{"compound": "HfMg2O2S2", "space_group": "I4/mmm, no. 139", "system": "for T = 300 K", "method": "ML-r²SCAN", "90% quantile of the κL-weighted phonon frequency distribution [1/cm]": 349}
{"compound": "Cr8InZn3S16", "space_group": "R3m, no. 160", "system": "for T = 300 K", "method": "ML-r²SCAN", "90% quantile of the κL-weighted phonon frequency distribution [1/cm]": 137}